Output of a DFT surrogate for possibly hypothetical materials (not simulated directly):

When Ge₂₈Sb₅Te₃₀Se₃₇ glass (at.%) is calculated with ML-r²SCAN+D3 (remark: a learned potential made the glass), the estimated band gap excluding tail states is 1.23 eV. When Mg₀.₆₂Si₀.₃₈O₁.₁₄₆N₀.₁₅₆ glass is calculated with ML-HSE06 hybrid DFT (remark: a learned potential made the glass), the estimated band gap (tail states included) is 4.35 eV. We ran ML-HSE06 hybrid DFT on Ge₄₇Si₇Te₃₂Se₁₄ glass (at.%) (remark: a learned potential made the glass) and found that its estimated band gap excluding tail states is 1.42 eV. We ran ML-HSE06 hybrid DFT on amorphous Si71Mg21Y8 oxynitride with 37% N (remark: a learned potential made the glass) and found that its estimated band gap (tail states included) is 4.42 eV. We ran ML-r²SCAN+D3 on Ge₁₄As₁₆Sb₂₅Se₄₅ glass (at.%) (remark: a learned potential made the glass) and found that its estimated band gap excluding tail states is 1.35 eV. When Ga₇Sb₅Se₅₅S₃₃ glass (at.%) is calculated with ML-r²SCAN+D3 (remark: a learned potential made the glass), the estimated band gap excluding tail states is 1.41 eV. We ran ML-r2SCAN meta-GGA on (SiO₂)₀.₅₆₁(TiO₂)₀.₃₈₁(Ta₂O₅)₀.₀₅₈ glass (remark: a learned potential made the glass) and found that its estimated band gap (tail states included) is 3.33 eV. We ran ML-HSE06 hybrid DFT on (La₂O₃)₀.₄₈(SiO₂)₀.₃₇₄(Al₂O₃)₀.₁₄₆ glass (remark: a learned potential made the glass) and found that its estimated band gap (tail states included) is 5.38 eV. We ran ML-r2SCAN meta-GGA on amorphous Si86Sr14 oxynitride with 37% N (remark: a learned potential made the glass) and found that its estimated band gap (tail states included) is 3.41 eV. We ran ML-r²SCAN+D3 on As₃₂Te₄₆S₂₂ glass (at.%) (remark: a learned potential made the glass) and found that its estimated band gap excluding tail states is 1.17 eV. We ran ML-HSE06 hybrid DFT on Si₀.₈La₀.₂O₁.₇₆₁N₀.₀₉₃ glass (remark: a learned potential made the glass) and found that its estimated band gap (tail states included) is 5.17 eV. We ran ML-HSE06 hybrid DFT on Ge₁₃As₂₃Te₄₄Se₁₃S₇ glass (at.%) (remark: a learned potential made the glass) and found that its estimated band gap excluding tail states is 1.57 eV.